SrAl4Si2O10(OH)2 (Cc) by ML-r2SCAN meta-GGA => G-modulus 54 GPa
HfCu2Zn3 (P6/mmm) by ML-r2SCAN meta-GGA => G-modulus 73 GPa
Cr2SbO6 (P42/mnm) by ML-r2SCAN meta-GGA => G-modulus 115 GPa
Sc6Y2CO (P4/mmm) by ML-r2SCAN meta-GGA => G-modulus 56 GPa
YNbZnSn2 (P21/m) by ML-r2SCAN meta-GGA => G-modulus 46.3 GPa
LaY2ScFe4 (Pmm2) by ML-r2SCAN meta-GGA => G-modulus 25.1 GPa
MnTm4Al5 (C2/m) by ML-r2SCAN meta-GGA => G-modulus 51 GPa
Li5GaS4 (P-42m) by ML-r2SCAN meta-GGA => G-modulus 26.9 GPa
SmAu3In7 (Pbca) by ML-r2SCAN meta-GGA => G-modulus 30.0 GPa
Sb10S3 (I4/mmm) by ML-r²SCAN+rVV10 => G-modulus 23.5 GPa
Pr3BO6 (Cmc21) by ML-r2SCAN meta-GGA => G-modulus 58 GPa
Sn2Pd6PtSe5 (Cm) by ML-r²SCAN+rVV10 => G-modulus 27.9 GPa
AgYO2 (C2/c) by ML-r²SCAN+rVV10 => G-modulus 32.5 GPa
Te2Ni2Ge (Cmcm) by ML-r2SCAN meta-GGA => G-modulus 21.0 GPa
CaBiSe2Br (C2/m) by ML-r2SCAN meta-GGA => G-modulus 15.3 GPa
CuGe10Te17 (Fddd) by ML-r2SCAN meta-GGA => G-modulus 13.1 GPa
MgPdRhAl (F-43m) by ML-r2SCAN meta-GGA => G-modulus 58 GPa
Ca3NiZn2 (Pnma) by ML-r2SCAN meta-GGA => G-modulus 14.7 GPa
Er2Pd3AgSi4 (P-4m2) by ML-r2SCAN meta-GGA => G-modulus 47.9 GPa
Ba3Ni7B2 (C2/m) by ML-r2SCAN meta-GGA => G-modulus 26.6 GPa
Li2Nd4Cu4SiGeTe10 (C2/c) by ML-r²SCAN+rVV10 => G-modulus 26.6 GPa
Cs2MnWN4 (Cm) by ML-r2SCAN meta-GGA => G-modulus 25.2 GPa
AgOF (P-1) by ML-r²SCAN+U => G-modulus 6.5 GPa
LaPt10Bi (Pmmm) by ML-r2SCAN meta-GGA => G-modulus 63 GPa